compound & space group & theory & predicted bandgap [eV] \\
\hline
LaScMgSn$_{2}$ & F$\bar{4}$3m & ML-r2SCAN & 0.00 \\
LaMg$_{2}$PN$_{4}$ & I$\bar{4}$2m & ML-r2SCAN & 2.81 \\
CoIr$_{3}$Ge$_{8}$ & Pm$\bar{3}$m & ML-r2SCAN & 0.00 \\
Y$_{6}$Hf$_{2}$MgGa$_{8}$Pt$_{3}$ & R3m & ML-r2SCAN & 0.00 \\
La15Bi16MoO48 & R3 & ML-r2SCAN & 1.41 \\
ordered K$_{0.6}$Na$_{0.4}$Ba$_{7}$Bi$_{2}$Te$_{3}$As & P$\bar{1}$ & ML-r²SCAN+rVV10 & 0.96 \\
Zr2Al3Ag & Pn-3m & ML-r2SCAN & 0.00 \\
Ag3SeS8 & R-3 & ML-r²SCAN+rVV10 & 0.00 \\
Ge$_{2}$PtB$_{2}$ & C2/m & ML-r2SCAN & 0.00 \\
SrLaZn4CoAu2 & F222 & ML-r2SCAN & 0.00 \\
Cu$_{2}$TiO$_{5}$ & Cmcm & ML-r2SCAN & 0.32 \\
Y$_{5}$Ge$_{6}$Sb$_{2}$Ru$_{6}$ & P$\bar{6}$m2 & ML-r2SCAN & 0.00 \\